{"compound": "Al2Ca2Sr", "space_group": "C2/c", "method": "ML-r²SCAN", "net magnetic moment [μB per atom]": 0.009}